Hi all, just a reminder that the ML-estimated thermal conductivity λ of CsCd2Br5 is 0.483 W/mK.

RT ML-estimated melting point of AgRhSe2: 1188 K

Ca4As2Se: ML-estimated elastic stiffness constant C11 = 90 GPa

Li3Sb0.75As0.25 has an ML-estimated band gap E_g of 1.65 eV.